Compound; Functional; Remark; Result
CaSn0.75Ti0.25O3/La0.5Y0.5ScO3 on LaAl0.5Y0.5O3(001); an ML model of a dielectric-dependent hybrid + spin-orbit coupling; this method failed a lab check; valence band offset ΔE_v (positive if lower in La₀.₅Y₀.₅ScO₃) -0.5 eV
BaHf0.5Ti0.5O3/Sr0.5Pb0.5ZrO3 on Sr0.5Pb0.5ZrO3(001); an ML model of a dielectric-dependent hybrid + spin-orbit coupling; this method failed a lab check; valence band offset ΔE_v (positive if lower in Sr₀.₅Pb₀.₅ZrO₃) -0.8 eV
β-AlₓIn₁₋ₓGaO₃ (x = 0.75)/β-(AlₓGa₁₋ₓ)₂O₃ (x = 0.625) interface, coherently strained to (010)-oriented β-Al₀.₅In₀.₂₅Ga₁.₂₅O₃; an ML model of a dielectric-dependent hybrid + spin-orbit coupling; this method failed a lab check; valence band offset ΔE_v (positive if lower in β-Al₁.₂₅Ga₀.₇₅O₃) 0.1 eV
SrSnO₃/LaScO₃ interface, coherently strained to (001)-oriented AgTaO₃; an ML model of a dielectric-dependent hybrid + spin-orbit coupling; this method failed a lab check; valence band offset ΔE_v (positive if lower in LaScO₃) -0.8 eV
NaTaO₃/CaSnO₃ interface, coherently strained to (001)-oriented BaSn₀.₅Ge₀.₅O₃; an ML model of a dielectric-dependent hybrid + spin-orbit coupling; this method failed a lab check; valence band offset ΔE_v (positive if lower in CaSnO₃) 0.6 eV
β-AlInₓGa₁₋ₓO₃ (x = 0.25)/β-(AlₓGa₁₋ₓ)₂O₃ (x = 0.75) interface, coherently strained to (001)-oriented β-AlIn₀.₂₅Ga₀.₇₅O₃; an ML model of a dielectric-dependent hybrid + spin-orbit coupling; this method failed a lab check; valence band offset ΔE_v (positive if lower in β-Al₁.₅Ga₀.₅O₃) 0.2 eV
KTa0.25Nb0.75O3/BiAl0.25Sc0.75O3 on LaScO3(001); an ML model of a dielectric-dependent hybrid + spin-orbit coupling; this method failed a lab check; valence band offset ΔE_v (positive if lower in BiAl₀.₂₅Sc₀.₇₅O₃) -0.5 eV
β-Al₀.₅In₀.₂₅Ga₁.₂₅O₃/β-Al₁.₂₅In₀.₂₅Ga₀.₅O₃ interface, coherently strained to (001)-oriented β-AlIn₀.₂₅Ga₀.₇₅O₃; an ML model of a dielectric-dependent hybrid + spin-orbit coupling; this method failed a lab check; valence band offset ΔE_v (positive if lower in β-Al₁.₂₅In₀.₂₅Ga₀.₅O₃) 0.3 eV